Machine-learning estimates, not calculations

tetragonal CoPt(001)/tetragonal CuAl₂(211) interface by surrogate r²SCAN+rVV10 -> work of separation 4.61 J/m²
fcc Rh(100)/fcc Pd(111) interface by surrogate r²SCAN+rVV10 -> work of separation 4.26 J/m²
α-Al(110)/hexagonal AcCl₃(10-10) interface by surrogate r²SCAN+rVV10 (remark: this method failed a lab check: work of separation) -> work of separation 0.25 J/m²
P63/m Ti3Se4(10-10) on R-3m RbDyS2(0001) by surrogate r²SCAN+rVV10 (remark: this method failed a lab check: work of separation) -> work of separation 0.65 J/m²
cubic TiN(100)/kesterite Cu₂ZnSnS₄(001) interface by surrogate r²SCAN+rVV10 (remark: this method failed a lab check: work of separation) -> work of separation 0.96 J/m²
tetragonal TaAs(001)/body-centered tetragonal In(101) interface by surrogate r²SCAN+rVV10 -> work of separation 3.01 J/m²
interface between AgMg(110) and GeO₂(0001) (quartz type) by surrogate r²SCAN+rVV10 (remark: this method failed a lab check: a work of adhesion's change between two substrates) -> work of separation 0.58 J/m²
cubic Xe(100)/perovskite KMgH₃(110) interface by surrogate r²SCAN+rVV10 -> work of separation 0.17 J/m²
Im-3m Li(110) on P63/mmc Ti3Al(0001) by surrogate r²SCAN+rVV10 -> work of separation 1.99 J/m²
cubic ZrRh₃(100)/cubic Ir(100) interface by surrogate r²SCAN+rVV10 -> work of separation 6.43 J/m²
cubic ScAl₃(100)/cubic ZrMo₂(100) interface by surrogate r²SCAN+rVV10 -> work of separation 3.82 J/m²
Pm-3m TmIn3(111) on I4/mcm TiSb2(112) by surrogate r²SCAN+rVV10 -> work of separation 1.64 J/m²
Ia-3 Dy2O3(110) on P21/c Sr2B2O5(001) by surrogate r²SCAN+rVV10 -> work of separation 2.01 J/m²
hexagonal Pd₂Si(10-10)/MoSi2-type OsAl₂(001) interface by surrogate r²SCAN+rVV10 (remark: this method failed a lab check: work of separation) -> work of separation 3.47 J/m²
orthorhombic PtSi(101)/monoclinic TaAs₂(20-1) interface by surrogate r²SCAN+rVV10 -> work of separation 2.1 J/m²
fcc Pb(100)/α-MoGe₂(100) interface by surrogate r²SCAN+rVV10 -> work of separation 1.58 J/m²
orthorhombic Y₃TaO₇(110)/cubic CdF₂(111) interface by surrogate r²SCAN+rVV10 -> work of separation 2.08 J/m²
body-centered tetragonal In(101)/hexagonal PbI₂(0001) [4H polytype] interface by surrogate r²SCAN+rVV10 (remark: this method failed a lab check: work of separation) -> work of separation 0.25 J/m²
cubic LaPt₂(100)/tetragonal AlInP₂(100) [zincblende (110)] interface by surrogate r²SCAN+rVV10 (remark: this method failed a lab check: work of separation) -> work of separation 1.91 J/m²
Fd-3m LuRh2(110) on R-3m B13C2(01-12) by surrogate r²SCAN+rVV10 -> work of separation 4.28 J/m²
I41/amd Sn(101) on Ia-3 Tm2O3(110) by surrogate r²SCAN+rVV10 (remark: this method failed a lab check: work of separation) -> work of separation 1.04 J/m²
monoclinic TaSb₂(20-1)/tetragonal TiAl(101) interface by surrogate r²SCAN+rVV10 -> work of separation 2.26 J/m²
hexagonal Zr₃Al₃C₅(0001)/tetragonal AlInAs₂(100) [zincblende (110)] interface by surrogate r²SCAN+rVV10 (remark: this method failed a lab check: work of separation) -> work of separation 1.72 J/m²
tetragonal HfO₂(100)/tetragonal CaHI(001) interface by surrogate r²SCAN+rVV10 -> work of separation 0.31 J/m²
B2 VTc(111)/orthorhombic Nb₃B₄(001) interface by surrogate r²SCAN+rVV10 -> work of separation 4.59 J/m²
hexagonal TlInS₂(0001)/hexagonal ScAl₃C₃(0001) interface by surrogate r²SCAN+rVV10 -> work of separation 1.53 J/m²
P-1 HfZrO4(001) [baddeleyite (001)] on Pca21 ZrO2(100) by surrogate r²SCAN+rVV10 -> work of separation 3.48 J/m²
Mn5Si3-type Y₅Si₃(0001)/rhombohedral ZnGeO₃(0001) interface by surrogate r²SCAN+rVV10 (remark: this method failed a lab check: work of separation) -> work of separation 2.73 J/m²
P-6m2 WN(10-10) on P-3m1 ZrTe2(0001) by surrogate r²SCAN+rVV10 -> work of separation 0.43 J/m²
fcc Ac(110)/hexagonal Be(0001) interface by surrogate r²SCAN+rVV10 -> work of separation 2.05 J/m²
interface between Al(111) and valentinite-structured Sb₂O₃(100) by surrogate r²SCAN+rVV10 (remark: this method failed a lab check: a work of adhesion's change between two substrates) -> work of separation 0.27 J/m²
fcc Pd(111)/tetragonal NbP(001) interface by surrogate r²SCAN+rVV10 -> work of separation 4.98 J/m²